Estimated by a model fitted to DFT

[surrogate r2SCAN+rVV10] Ru (10-11) [P6_3/mmc] with a ZrMo2 (111) [Fd-3m] overlayer: work of separation per unit area = 6.17 J m-2
[surrogate r2SCAN+rVV10] YGa2 (10-11) [P6/mmm] with an YB12 (100) [Fm-3m] overlayer: work of separation per unit area = 2.65 J m-2
[surrogate r2SCAN+rVV10] SrSn (001) [Cmcm] with a ScB2 (10-11) [P6/mmm] overlayer: work of separation per unit area = 1.35 J m-2
[surrogate r2SCAN+rVV10] RuSi (100) [P2_13] with a Mg2Sn (110) [Fm-3m] overlayer: work of separation per unit area = 2.03 J m-2
[surrogate r2SCAN+rVV10] MgWO4 (−111) (wolframite structure)/Co (0001) interface (remark: this method failed a lab check: a work of adhesion's change between two substrates): interface separation energy = 1.01 J m-2
[surrogate r2SCAN+rVV10] Au(001) on TaN-ended Ta2N(11−21) (ε-Fe2N structure) (remark: this method has passed no lab check, and failed one on pairs that react): interface separation energy = 3.5 J m-2
[surrogate r2SCAN+rVV10] Ca2Nb2O7 (110) [Fd-3m] with a CdS (110) [F-43m] overlayer: work of separation per unit area = 0.41 J m-2
[surrogate r2SCAN+rVV10] ZrRh3 (100) [Pm-3m] with a NbAu2 (10-10) [P6/mmm] overlayer: work of separation per unit area = 5.76 J m-2
[surrogate r2SCAN+rVV10] Fm-3m NbN(100) on P-3m1 SiTe2(01-11): work of separation per unit area = 1.49 J m-2
[surrogate r2SCAN+rVV10] La(111) on VN(001) (rock salt structure) (remark: this method has passed no lab check, and failed one on pairs that react): interface separation energy = 2.16 J m-2
[surrogate r2SCAN+rVV10] P63/mmc Zr(10-11) on P42/m La2Pd2O5(100) (remark: this method failed a lab check: work of separation): work of separation per unit area = 3.45 J m-2
[surrogate r2SCAN+rVV10] PtGe (011) [Pnma] with a Na (110) [Im-3m] overlayer: work of separation per unit area = 1.53 J m-2
[surrogate r2SCAN+rVV10] HfRu (110) [Pm-3m] with a BaNbO3 (100) [Pm-3m] overlayer: work of separation per unit area = 2.28 J m-2
[surrogate r2SCAN+rVV10] Ba3Nb2O8 (01-12) [R-3m] with a Mo3Ga (100) [Pm-3n] overlayer (remark: this method failed a lab check: work of separation): work of separation per unit area = 1.25 J m-2
[surrogate r2SCAN+rVV10] CsH (100) [Fm-3m] with a Bi2Te3 (0001) [R-3m] overlayer: work of separation per unit area = 0.25 J m-2
[surrogate r2SCAN+rVV10] CrB (021) [Cmcm] with a WC (10-11) [P-6m2] overlayer: work of separation per unit area = 6.04 J m-2
[surrogate r2SCAN+rVV10] LaInO3 (001) (orthorhombic perovskite structure)/Ag (111) interface (remark: this method failed a lab check: a work of adhesion's change between two substrates): interface separation energy = 0.97 J m-2
[surrogate r2SCAN+rVV10] BeSe (110) [F-43m] with an YH2 (111) [Fm-3m] overlayer (remark: this method failed a lab check: work of separation): work of separation per unit area = 0.76 J m-2
[surrogate r2SCAN+rVV10] AlInN2 (110) [Pmc2_1] [wurtzite (10-10)] with a BaMg2P2 (10-11) [P-3m1] overlayer: work of separation per unit area = 1.36 J m-2
[surrogate r2SCAN+rVV10] Fm-3m PaN(100) on Pmc21 ScAlN2(010) [wurtzite (10-10)] (remark: this method failed a lab check: work of separation): work of separation per unit area = 1.65 J m-2
[surrogate r2SCAN+rVV10] VP (10-10) [P6_3/mmc] with a CoGa (110) [Pm-3m] overlayer: work of separation per unit area = 2.84 J m-2
[surrogate r2SCAN+rVV10] CuAlSe2 (110) [I-42d] with a TmIn3 (110) [Pm-3m] overlayer (remark: this method failed a lab check: work of separation): work of separation per unit area = 1.16 J m-2
[surrogate r2SCAN+rVV10] MgSiAs2 (101) [I-42d] with a BaZrO3 (100) [Pm-3m] overlayer: work of separation per unit area = 1.02 J m-2
[surrogate r2SCAN+rVV10] Bi2Te3 (0001) [R-3m] with a Co2FeSi (110) [Fm-3m] overlayer (remark: this method failed a lab check: work of separation): work of separation per unit area = 1.02 J m-2